Surrogate-model predictions

We ran surrogate HSE06 on Ca on Si's site next to Hf on Si's site in beta-Si3N4 and found that its energy gain upon Ca_Si(0) + Hf_Si(0) → Ca_Si–Hf_Si(0) is 0.58 eV.

When a Na_Ti substitution next to a Ni atom occupying a Sr site in tetragonal SrTiO3 (I4/mcm) is calculated with surrogate HSE06 (remark: shallow levels aren't counted), the transition level below conduction band (0/-1) is 2.86 eV.

When a complex of Li at an interstitial site and one F atom in an interstitial position at nearest-neighbour separation in diamond cubic Si (Fd-3m) is calculated with ML-HSE06, the complex binding energy, F_i(+1) + Li_i(+1) → F_i–Li_i(+2) is -0.14 eV.

When a complex of substitutional Se on the W site and the Nb-on-W substitution at nearest-neighbour separation in 2H-WSe2 (P63/mmc) is calculated with ML-estimated HSE06, the energy lowering upon pairing, Nb_W(-1) + Se_W(-1) → Nb_W–Se_W(-2) is -0.32 eV.

We ran surrogate HSE06 on the 1NN complex of the Mg-on-Zr substitution with an extra Mn atom between lattice sites in monoclinic ZrO2 (P21/c) (remark: shallow levels aren't counted) and found that its ε(+2/+1) referenced to the valence band edge is 1.83 eV.

When a C_i interstitial beside Ba substituting for Hf in monoclinic HfO2 is calculated with ML-HSE06 (remark: shallow levels aren't counted), the ε(+4/+2) referenced to the valence band edge is 0.49 eV.

When the Ga_N-O_N complex in hexagonal GaN is calculated with estimated HSE06, the binding energy (positive if they attract) (Fermi level at the valence band's top) is -1.61 eV.

When Se_O–V_O pair in the +2 charge state in hexagonal La2O3 is calculated with ML-estimated HSE06, the migration barrier is 1.86 eV.

We ran ML-HSE06 on Ga at a site normally held by P and Se occupying one P site side by side in zinc-blende InP and found that its binding energy associated with Ga_P(+1) + Se_P(+1) → Ga_P–Se_P(+2) is -0.09 eV.

When substitutional tellurium on the sulfur sublattice next to a hydrogen atom at an interstitial site in zinc-blende ZnS is calculated with ML-estimated HSE06, the binding energy (positive if they attract) (Fermi level at the valence band's top) is -0.03 eV.

When Ge at a Si site paired with a Ti atom occupying a Hf site in hafnon, HfSiO4 is calculated with surrogate HSE06 (remark: shallow levels aren't counted), the E(-1/-3) − E_VBM is 6.1 eV.

We ran estimated r2SCAN on O_Si + V_Si complex, q = +1 in 4H-SiC and found that its migration barrier is 7.06 eV.

We ran ML-r2SCAN on the -1 state of I_O–V_O pair in Al2O3 (C2/m) (θ-phase) and found that its hopping barrier for long-range diffusion is 4.63 eV.

We ran ML-predicted HSE06 on Ni on Sc's site next to interstitial K in cubic Sc2O3 (Ia-3) and found that its binding energy (positive if they attract) (Ni_Sc(-3) + K_i(+1) → Ni_Sc–K_i(-2)) is 1.65 eV.

We ran ML-HSE06 on B substituting for Zr adjacent to Sr on the Hf sublattice in Hf0.5Zr0.5O2 in hafnia's polar orthorhombic form, with Hf and Zr in alternate (001) planes and found that its fixed-charge binding energy (q = 0) is 1.83 eV.

When the +1 state of In_int in CdTe (F-43m) (zinc-blende) is calculated with ML-r2SCAN, the migration barrier is 0.9 eV.